| crystal | space group | functional | electronic part of the polarisability (αel) [Å³ per formula unit] |
|---|---|---|---|
| MgGa2As2O7 | R32 | ML-HSE | 17.0 |
| BaRaTeO | I4mm | ML-HSE | 17.1 |
| Sr3Ca3V4Te8O8 | P312 | ML-HSE | 73 |
| Sr3Be3N4 | C2 | ML-r²SCAN | 19.3 |
| cadmium calcium selenide (Cd3CaSe4) | P-43m | ML-r²SCAN | 34.7 |
| thallium scandium oxide (Tl3Sc5O12) | R-3 | ML-HSE | 33.2 |
| Ra2PtThO6 | Fm-3m | ML-HSE | 21.4 |
| Sr2GeO4 | P42/ncm | ML-r²SCAN | 10.1 |
| dysprosium zirconium titanium oxide (Dy2ZrTiO7) | Fd-3m | ML-HSE | 17.1 |
| Li20ScMn3O16 | P-1 | ML-r²SCAN+U and HSE06 | 33.6 |
| CsIn(NH2)4 | P21/c | ML-HSE | 14.9 |
| zinc gold aluminum fluoride (Zn2AuAlF6) | C2/m | ML-r²SCAN | 13.1 |